Crystal, Symmetry, Functional, ε2^inter(0.5 eV)
hexagonal NiRhRuTi, "P-6m2, hexagonal", ML-r²SCAN, 78
La2AgAu3Sb4, P-4m2, ML-r²SCAN, 38.8
tetragonal Cu3Ge4RuY2, "P-4m2, tetragonal", ML-r²SCAN, 62
tetragonal RhVZr2, "P4/mmm, tetragonal", ML-r²SCAN, 68
hexagonal Hg2Tm, "P6/mmm, hexagonal", ML-r²SCAN, 16.7
tetragonal Co2P2Sc, "I4/mmm, tetragonal", ML-r²SCAN, 34.4
monoclinic Ge7Nb7NiPdV8, "Pc, monoclinic", ML-r²SCAN, 79
SrNi10P6, P6/mmm, ML-r²SCAN, 70
orthorhombic AuMoRuW, "Pmmm, orthorhombic", ML-r²SCAN, 64
rhombohedral BeGe4Sn8, "R-3m, rhombohedral", ML-r²SCAN, 51
tetragonal AlFNi2, "I4/mmm, tetragonal", ML-r²SCAN, 18.9
Ni4Zn3Ga, P4/mmm, ML-r²SCAN, 35.7
Nb2Pt9Cu, P4/mmm, ML-r²SCAN, 35.4
hexagonal Cu6GaSn, "P-6m2, hexagonal", ML-r²SCAN, 57
monoclinic Al6GaPd13Y14, "P21/c, monoclinic", ML-r²SCAN, 84
orthorhombic As2Ge2Ti5, "Cmce, orthorhombic", ML-r²SCAN, 77
tetragonal BaPt2Si4, "I4/mmm, tetragonal", ML-r²SCAN, 60
Ba8Ca4Cu9Au3, Pmm2, ML-r²SCAN, 61
tetragonal InTi14W, "P4/mmm, tetragonal", ML-r²SCAN, 85
orthorhombic AgPt5, "Cmmm, orthorhombic", ML-r²SCAN, 157
orthorhombic Pd2Pt, "Pmmn, orthorhombic", ML-r²SCAN, 117
cubic GeIrMg2RuSn2, "F-43m, cubic", ML-r²SCAN, 45.5
Sr2IrZn, R3m, ML-r2SCAN+rVV10, 33.3
orthorhombic FeOsZr, "Pnma, orthorhombic", ML-r²SCAN, 73